Surrogate-model predictions

We ran estimated r2SCAN+rVV10 on TiN(001) on OsB2(210) (ruthenium diboride structure) (remark: this method has passed no lab check, and failed one on pairs that react) and found that its W_sep is 1.72 J m-2.

We ran estimated r2SCAN+rVV10 on Pd7Se2(001) (P21/c) on top of Nb3Sn(100) (Pm-3n) and found that its W_sep is 4.38 J m-2.

We ran estimated r2SCAN+rVV10 on Cu3Al(100) (Pmmn) on top of NbAs(103) (I41md) and found that its W_sep is 2.1 J m-2.

We ran estimated r2SCAN+rVV10 on Pt2Si(112) (I4/mmm) on top of PtTe2(0001) (P-3m1) and found that its W_sep is 1.18 J m-2.

When TaB(001) (Cmcm) on top of LiPd(10-10) (P-6m2) is calculated with estimated r2SCAN+rVV10, the W_sep is 3.82 J m-2.

When Mo(100) (Im-3m) on top of Ni(111) (Fm-3m) is calculated with estimated r2SCAN+rVV10, the W_sep is 4.92 J m-2.

We ran estimated r2SCAN+rVV10 on P63/mmc BN(0001) on P63/mmc Li3P(10-10) and found that its W_sep is 0.22 J m-2.

We ran estimated r2SCAN+rVV10 on ThGe(100) (Fm-3m) on top of CuCrO2(1-102) (R-3m) (remark: this method failed a lab check: work of separation) and found that its W_sep is 1.46 J m-2.

We ran estimated r2SCAN+rVV10 on CuAl(10-1) (C2/m) on top of LiTl(111) (Pm-3m) and found that its W_sep is 1.77 J m-2.

When HfN(100) (Fm-3m) on top of NaRhO2(10-14) (R-3m) is calculated with estimated r2SCAN+rVV10 (remark: this method failed a lab check: work of separation), the W_sep is 3.36 J m-2.

We ran estimated r2SCAN+rVV10 on Hf2Si(001) (I4/mcm) on top of LaBi(100) (Fm-3m) and found that its W_sep is 2.16 J m-2.

We ran estimated r2SCAN+rVV10 on Cmce Ga(111) on P63/mmc PtSn(10-10) and found that its W_sep is 1.82 J m-2.

When Ti2O(0001) (P-3m1) on top of ZrC(100) (Fm-3m) is calculated with estimated r2SCAN+rVV10, the W_sep is 3.62 J m-2.

We ran estimated r2SCAN+rVV10 on Co2Al9(001) (P21/c) on top of NdSF(001) (P4/nmm) (remark: this method failed a lab check: work of separation) and found that its W_sep is 1.3 J m-2.

We ran estimated r2SCAN+rVV10 on I4/mcm Zr2Ni(211) on Fm-3m PbTe(100) (remark: this method failed a lab check: work of separation) and found that its W_sep is 2.24 J m-2.

We ran estimated r2SCAN+rVV10 on Lu(0001) (P63/mmc) on top of MnGa(001) (P4/mmm) and found that its W_sep is 3.33 J m-2.

We ran estimated r2SCAN+rVV10 on P63/mmc PdTe(10-10) on I4/mcm TlInTe2(110) (remark: this method failed a lab check: work of separation) and found that its W_sep is 0.67 J m-2.

We ran estimated r2SCAN+rVV10 on Cr5B3(101) (I4/mcm) on top of Hf(10-11) (P63/mmc) and found that its W_sep is 5.23 J m-2.

We ran estimated r2SCAN+rVV10 on Na(110) on NaCl(001) (rock salt structure) (remark: this method failed a lab check: a work of adhesion's change between two substrates) and found that its W_sep is 0.19 J m-2.

When Ta(100) (Im-3m) on top of LaS(100) (Fm-3m) is calculated with estimated r2SCAN+rVV10, the W_sep is 1.86 J m-2.

When NaBr(100) (Fm-3m) on top of AlInP2(100) (P-4m2) [zincblende (110)] is calculated with estimated r2SCAN+rVV10, the W_sep is 0.25 J m-2.

When NbO(100) (Pm-3m) on top of CsPbBr3(100) (Pm-3m) is calculated with estimated r2SCAN+rVV10 (remark: this method failed a lab check: work of separation), the W_sep is 1.06 J m-2.

We ran estimated r2SCAN+rVV10 on Cmcm ScGe(001) on I-42d AgGaS2(110) (remark: this method failed a lab check: work of separation) and found that its W_sep is 1.52 J m-2.

When Hf2Ge(112) (I4/mcm) on top of Sr2NI(10-14) (R-3m) is calculated with estimated r2SCAN+rVV10 (remark: this method failed a lab check: work of separation), the W_sep is 1.59 J m-2.